Machine-learning estimates, not calculations

Task: estimate the ML-estimated r2SCAN+rVV10 result for a film of GeTe (110) [Fm-3m] on Cu2CdGeTe4 (001) [I-42m].
Answer: work of separation W_sep 0.45 J/m2

Task: estimate the ML-estimated r2SCAN+rVV10 result for I4/mcm CuAl2(110) on Fm-3m Al(110).
Answer: work of separation W_sep 1.88 J/m2

Task: estimate the ML-estimated r2SCAN+rVV10 result for a film of GaSb (110) [F-43m] on LiCl (100) [Fm-3m].
Answer: work of separation W_sep 0.21 J/m2

Q: What does ML-estimated r2SCAN+rVV10 give for P63/mcm Ti5Si3(10-10) on P63mc CdS(11-20) (remark: this method failed a lab check: work of separation)?
A: The work of separation W_sep is 2.33 J/m2.

Q: What does ML-estimated r2SCAN+rVV10 give for P4/mmm BaNb7O9(001) on R-3m KYS2(0001) (remark: this method failed a lab check: work of separation)?
A: The work of separation W_sep is 0.33 J/m2.

Task: estimate the ML-estimated r2SCAN+rVV10 result for a film of Au (111) [Fm-3m] on RbSmSe2 (0001) [R-3m] (remark: this method failed a lab check: work of separation).
Answer: work of separation W_sep 0.43 J/m2

Q: What does ML-estimated r2SCAN+rVV10 give for P-3m1 Co2AlSi2(0001) on P42/nmc Nb4O5(201)?
A: The work of separation W_sep is 1.8 J/m2.

Q: What does ML-estimated r2SCAN+rVV10 give for Pm-3m LaSn3(110) on Fd-3m SrPd2(111)?
A: The work of separation W_sep is 2.06 J/m2.

Q: What does ML-estimated r2SCAN+rVV10 give for P63/mmc V2GaC(0001) on P6/mmm CoSn(20-21)?
A: The work of separation W_sep is 4.17 J/m2.

Q: What does ML-estimated r2SCAN+rVV10 give for a film of MgGeN2 (010) [Pna21] on BeTe (110) [F-43m]?
A: The work of separation W_sep is 0.99 J/m2.

Q: What does ML-estimated r2SCAN+rVV10 give for a film of Pd (110) [Fm-3m] on BaSiN2 (010) [Cmce] (remark: this method failed a lab check: work of separation)?
A: The work of separation W_sep is 1.21 J/m2.

Task: estimate the ML-estimated r2SCAN+rVV10 result for a film of Lu (0001) [P63/mmc] on LaPt2 (111) [Fd-3m].
Answer: work of separation W_sep 3.09 J/m2